Rough figures, taken from calculations and perturbed at random.

Going by approximate HSE06, the transition level below conduction band (-1/-2) for C on S's site in 2H-MoS2 (P63/mmc) should be 0.07 eV.
The segregation energy (from the interior of InP) obtained with approximate r2SCAN for germanium substituted for aluminum or indium at the interface between In0.5Al0.5As and the InP(001) substrate (0.72×10¹⁴ per cm²) is about -0.10 eV.
The entry for S_O-Al_Hf in monoclinic HfO2 (remark: Al_Hf–S_O(+7) has rearranged away from the named sites; the host may rearrange around Al_Hf–S_O(+7); Al_Hf–S_O(+7) may not be converged; the host may rearrange around Al_Hf(+1); the host may rearrange around S_O(+6); S_O(+6) may not be converged; a level of Al_Hf–S_O may be missing) records the approximate PBE0 binding energy (positive if they attract) (Al_Hf(+1) + S_O(+6) → Al_Hf–S_O(+7)) as about 3.8 eV.
The approximate r2SCAN value of the transition level above valence band (-2/-4) for Ba on Hf's site next to Mg on Hf's site in monoclinic HfO2 (P21/c) (remark: the host may rearrange around Ba_Hf–Mg_Hf(-2)) is about 1.73 eV.
Question: For N on C's site next to P on C's site in 4H-SiC (P63mc), what is the binding energy (positive if they attract) (between neutral defects) in approximate HSE06? Answer: about 0.91 eV.
Evaluating the hole barrier from the first layer into the second for the interface of In0.875Ga0.125As0.125P0.875 with InAs on InP(110) with approximate HSE06 + spin-orbit coupling gives -0.41 eV.
The approximate HSE06 binding energy (positive if they attract) (between neutral defects) for As on Si's site next to As on Si's site in zinc-blende SiGe (F-43m, an ordered alloy) (remark: As_Si–As_Si can rearrange into a lower defect) is -0.10 eV.
Property: metastable transition level below conduction band (0/-1); system: P_Si-Ge_Si in quartz (SiO2) (P3_221, trigonal) (remark: the host may rearrange around Ge_Si–P_Si(-1)); approximate HSE06 value: 2.56 eV.
The entry for ZrN on H-terminated diamond(110) (remark: this method failed its lab check) records the approximate r2SCAN with HSE06 band edges electron barrier as 3.4 eV.
We report the approximate HSE06 metastable transition level below conduction band (-1/-2) for P on Ge's site next to a vacancy of Ge in α-quartz GeO2 (P3121) (remark: P_Ge–v_Ge can rearrange into a lower defect) as about 1.08 eV.
For S on P's site next to a vacancy of P in zinc-blende GaP (F-43m) (remark: S_P–v_P can rearrange into a lower defect), the metastable transition level below conduction band (+2/+1) expected from approximate HSE06 is about 1.33 eV.
[approximate PBE0] The transition level above valence band (+1/-1) for Hf on Ge's site next to interstitial H in α-quartz GeO2 (P3121) (remark: the host may rearrange around Hf_Ge–H_i(-1)) is about 5.5 eV.
Method: approximate HSE06; property: migration barrier (in all three dimensions); structure: In migration by the vacancy mechanism in BAs (F-43m, zinc-blende, on B's site, paired with a vacancy of B, charge -3) (remark: The r2SCAN search in 216 sites also met a path whose top is at only about 3.4 eV); value: about 3.96 eV.
Evaluating the segregation energy (from the interior of Si0.5Ge0.5) for substitutional C on Ge or Si sites at the Si0.5Ge0.5/Si(001) interface (1.69×10¹⁴ per cm²) (remark: the alloy is an ordered stand-in) with approximate r2SCAN gives -0.19 eV.
